Machine-learning estimates, not calculations

compound & method & remark & work of separation [J/m²] \\
\hline
MAX-phase Ti$_{2}$GaN(10-10)/orthorhombic BaAu$_{2}$P$_{4}$(001) interface & ML-predicted r²SCAN+rVV10 & this method failed a lab check: work of separation & 1.8 \\
tetragonal Ni$_{3}$P(101)/fcc Ag(111) interface & ML-predicted r²SCAN+rVV10 & - & 2.22 \\
orthorhombic MoO$_{3}$(100)/orthorhombic antiperovskite Ba$_{3}$GeO(010) interface & ML-predicted r²SCAN+rVV10 & - & 2.69 \\
rock-salt GdSb(100)/cubic HfRu(100) interface & ML-predicted r²SCAN+rVV10 & - & 3.46 \\